Approximate values from a learned model for known or invented materials:

rhombohedral Fr3Cs3KNaHf4O12 (space group R-3m), calculated at 300 K by ML-DFT (r2SCAN) → frequency ω at which the normalized cumulative κ_L reaches 50% 45.4 1/cm
alpha-CdTeO3, calculated at 300 K by ML-DFT (r2SCAN) → frequency ω at which the normalized cumulative κ_L reaches 50% 33.8 1/cm
monoclinic BaRuF6 (space group C2), calculated at 300 K by ML-DFT (r2SCAN) → frequency ω at which the normalized cumulative κ_L reaches 50% 36.4 1/cm
Cd15Cu10Br4Cl6O20 (space group I4/mmm), at 300 K by ML-DFT (r2SCAN) → frequency ω at which the normalized cumulative κ_L reaches 50% 47.4 1/cm